Provenance: each value below was estimated by a machine-learned model emulating the named method, and none was calculated or measured. Some random noise has been added.

With ML-HSE06, the cluster binding energy (isolated neutral vacancy and dopants minus the neutral cluster) for a vacancy whose nearest neighbours include one Mg and two B in germanium is about 2.0 eV.
The ML-r2SCAN prediction for the dopant segregation energy (positive if the dopant prefers the semiconductor interior to every interface site) of the Co interstitial at the junction of amorphous La0.6Sc0.4O1.5 and SiGe(001) (remark: an idealized interface; a learned potential made the glass) is -1.25 eV.
The ML-r2SCAN prediction for the work of adhesion (energy per area to part the interface into relaxed surfaces, leaving the impurity where the energy is lower) of Ag(111) on B-ended TiB2(0001) (aluminium diboride structure) with 1.3e15 atoms/cm² of H trapped beneath the film (remark: not checked against measurements) is about 0.4 J/m2.
Turning to a pair of adjacent defects in monoclinic ZrO2 comprising substitutional vanadium on the Zr site and H occupying one O site, the ML-HSE06 pair stabilization energy (energy saved by combining two neutral defects into a neutral complex) amounts to about 2.24 eV.
Within ML-HSE06, the binding energy (drop in energy from two distant neutral defects to one neutral pair) for the 1NN complex of O at an interstitial site with a single Se atom replacing O in bixbyite Sc2O3 comes to 0.9 eV.
Estimated pair stabilization energy (energy saved by combining two neutral defects into a neutral complex) for one Fe atom in place of a host Si atom adjacent to one Pt atom in an interstitial position in SiGe, ordered as zinc blende (the real alloy is random) (ML-HSE06): 2.01 eV.
Here the neutral-pair binding energy for the nearest-neighbour configuration of the Bi_Se substitutional defect and Te at a site normally held by Se in zinc-blende ZnSe is given by ML-HSE06 as 0.17 eV.
For a system consisting of Sn occupying one Ge site adjacent to an interstitial Ta atom in SiGe (F-43m), the ML-HSE06 pair binding energy (neutral charge states, negative if unbound) is about 0.2 eV.
Note on a single vanadium atom replacing Si next to an extra F atom between lattice sites in SiGe, ordered as zinc blende (the real alloy is random): pairing energy (isolated neutral defects minus neutral pair, positive if bound) with ML-HSE06 is 2.2 eV.
Going by ML-HSE06, the pair binding strength (energy by which the neutral pair lies below its separate neutral constituents) for a single Zr interstitial as a nearest neighbour of the N-on-P substitution in zinc-blende GaP should be 1.0 eV.
Result for the nearest-neighbour pair of substitutional B on the Ge site and the Te-on-O substitution in quartz-type GeO2, ML-HSE06 level, complex binding energy (sum of the two neutral formation energies minus that of the neutral pair): 2.1 eV.
For reference, the ML-HSE06 neutral-pair binding energy for a complex of the Ni_La substitutional defect and one Mo atom in place of a host La atom at nearest-neighbour separation in La2O3 (P-3m1) is about 1.38 eV.
The ML-HSE06 functional places the neutral-pair binding energy (positive when the pair is more stable than its separate neutral parts) for Pd on the Si sublattice and Pt at an interstitial site on neighbouring sites in silicon at 2.23 eV.
